Estimates for ideal, clean interfaces

Ni(111)/TiO₂(110) (rutile type) interface
functional: surrogate r²SCAN+rVV10
remark: this method failed a lab check: a work of adhesion's change between two substrates
ideal work of separation (W_sep): 1.49 J/m^2